ML estimates for known or invented materials (not simulated directly)

[ML-r²SCAN] Rb3V5O14 in P31m: polaronic binding energy of a conduction electron = 288 meV
[ML-r²SCAN] CoTc6Br15 in Im-3m: polaronic binding energy of a conduction electron = 28 meV